Neural-network predictions (not first-principles results).

We ran ML-r2SCAN+rVV10 on Ag2LiSbSe5Zr in P2_1/c and found that its electron effective mass m* is 0.63 m_0.